Estimates, from a fitted model

Columns: ML-estimated highest optical phonon frequency [cm⁻¹]; ML-estimated melting point T_m [K]; ML-estimated coefficient of thermal expansion [10⁻⁶/K]; ML-estimated mean atomic volume [Å³]
CsSnH₃ is 1600 460 33.5 23.4
Li₃VSe₄ is 440 850 23.3 25.7
SbPbClO₄ is 830 1000 17.1 16.85
Rb₂MgBr₄ is 240 830 34.3 34.4
CuPd₂I is 180 1100 15.3 19.06
Ir0.22Cr0.78O2 is 780 1700 6.4 9.86
Mg₃WN₄ is 910 2000 7.0 12.80
Li₃HoP₂ is 400 1700 16.4 16.29
Cu3S3BrO is 750 820 16.2 18.85
Rb2ZrTe3 is 220 1200 27.2 39.8
Li₀.₉₉Cu₀.₀₁Br (Fm-3m, #225) is 170 810 49.5 20.9
Ca₂CeMgV₂O₁₀ is 890 1600 7.4 13.16
ScTl₂Sb₅ is 190 770 16.2 27.8
Ca2ScFeO5 is 720 2000 10.7 12.68
Ca₂Mg₂Sb₂O is 380 1600 15.5 22.5
Ba(TaF₆)₂ is 730 630 19.8 14.78
Cs2HMnIn6N6 is 940 1200 13.1 18.05
La₀.₃₃Sm₀.₆₇N₀.₉₄ (Fm-3m, #225) is 450 2400 9.2 16.97
Cs₂La₂Ti₃O₁₀ is 870 1700 12.9 14.43
Pr2GeI2 is 190 1400 18.8 35.8
B6CoBr10 is 1000 470 26.3 25.8
MgInO₃ is 640 2100 8.7 11.36
NaP₃ is 570 740 22.3 23.3
YDy₃(BO₃)₄ is 1300 1900 6.5 11.25